Rough figures, taken from calculations and perturbed at random.

The entry for B in place of Al, Ga or In at the interface of In0.5Al0.5As on In0.5Ga0.5As(001) (1.44×10¹⁴ per cm²) records the approximate DFT (r2SCAN) energy on the In site in the fourth atomic layer of In0.5Ga0.5As relative to the main interface site as about 0.0 eV.
Within the approximate DFT (r2SCAN) approximation, the migration energy in the (0 0 1) plane for Sn migration by the vacancy mechanism in Ti (P63/mmc, hcp, on Ti's site, paired with a vacancy of Ti) takes the value about 0.7 eV.
In the case of Sr0.5Pb0.5Zr0.5Sn0.5O3/La0.5Bi0.5Sc0.5In0.5O3 on KTaO3(001), the valence band lineup (Sr0.5Pb0.5Zr0.5Sn0.5O3 measured from La0.5Bi0.5Sc0.5In0.5O3) from approximate dielectric-dependent hybrid + spin-orbit coupling is about -0.15 eV.
Approximate hybrid DFT (HSE06) interfacial segregation energy (Si bulk reference) for interstitial Li at the Si0.75Ge0.25/Si(001) interface (2D concentration of 1.69×10¹⁴ atoms per cm²) (remark: the alloy is an ordered stand-in): about -0.01 eV.
The E_seg (bulk → site) obtained with approximate r²SCAN (Ansatz, unrelaxed) for B for Si in plane 3 (site 2, with 4 Si as neighbours) at a contact of amorphous Ti0.50Si0.50 on Si, sample 10 is -0.7 eV.
System: a Σ27(115) grain boundary in Co with substitutional P at the tight site; functional: approximate DFT (r2SCAN); E_seg per defect: about -1.22 eV.
We consider Ga on Al's site next to Hf on Al's site in alpha-Al2O3 (R-3c) (remark: some electrons of Ga_Al–Hf_Al(-3) may be the host's own), for which the approximate hybrid DFT (HSE06) trap depth Ec − Et (3-/-) is about -0.01 eV.
As for Ti on Mo's site next to interstitial H in 2H-MoS2 (P63/mmc), the binding energy Eb (Ti(Mo)^{2-} + H(i)^{+} ⇌ (Ti(Mo)-H(i))^{-}, positive = bound) with approximate hybrid DFT (HSE06) comes out at about 1.77 eV.
Note that the approximate r²SCAN (Ansatz, on a learned potential's structure, mesh ang: 32) E_seg per defect for a Σ13(134) GB in Rh containing an interstitial O impurity in cavity 2 is -1.39 eV.
As for W-vacancy-assisted migration of W-site Ag in bcc W (Im-3m, #229), the activation energy for diffusion with approximate DFT (r2SCAN) comes out at about 4.5 eV.
Result for S for Si in plane 3 (site 2, with 1 Ge and 3 Si as neighbours) at a contact of amorphous Ti0.33(Si,Ge)0.67 on Si0.5Ge0.5, sample 4, approximate r²SCAN (Ansatz, unrelaxed) level, E_seg (bulk → site): -0.17 eV.
The approximate r²SCAN (Ansatz, on a learned potential's structure, mesh ang: 45) prediction for the E_seg per defect of a Σ13(134) GB in W containing an interstitial H impurity in cavity 2 is -1.18 eV.
The valence band lineup (MoS2 measured from MoTeS) obtained with approximate r²SCAN+rVV10 with HSE06 band edges for a MoTeS/MoS2 van der Waals heterostructure (remark: this method failed a lab check: barrier for holes) is about -0.29 eV.
The approximate r²SCAN with HSE06 band edges prediction for the p-type Schottky barrier height of a Mo/ZnS(001) Schottky junction (remark: this method failed a lab check: a barrier's change between two contacts on one III–V crystal; this method failed a lab check: a barrier's change between two nitrides or other such compounds on Si or Ge) is 2.14 eV.
